A fitted model's guesses for known or invented materials

Ba8As5Te (space group I-4) by ML-r²SCAN+rVV10 → estimated band gap with spin-orbit coupling 0.00 eV
La2TbTiO6 (space group Pmmm) by ML-r²SCAN+U → density 6.82 g/cm³
Li5Fe5Ti7O24 (space group P1) by ML-r²SCAN+U → electron density of states mass 7.4 m_e
Sn2CoZn (space group Cmcm) by ML-r²SCAN → highest plasma frequency 3.89 eV